# Machine-learning estimates

When the Ga2Te2S (0 1 0) surface [Imm2, orthorhombic] is calculated with ML-r2SCAN+rVV10, the estimated band gap at the surface is 1.50 eV.